Learned estimates of DFT results for possibly hypothetical materials (not simulated directly).

With ML-r2SCAN, we obtain for Am2MoO6 (C2/c) an average linear thermal expansion coefficient at 300 K of 9.5 ppm/°C.
Calculations on Zn3MgS4 (I-42m) with ML-r2SCAN yield an average linear thermal expansion coefficient at 300 K of 6.7 ppm/°C.